Predictions of a model fitted to DFT for possibly hypothetical materials

[ML-r²SCAN+rVV10 with HSE06 band edges] NiTe₂(0001) contact on CuNbO₃(110) (remark: this method failed a lab check): electron barrier = 0.47 eV
[ML-r²SCAN+rVV10 with HSE06 band edges] Ti₂GaN(0001) contact on ZnF₂(100) (remark: this method failed a lab check): electron barrier = 0.91 eV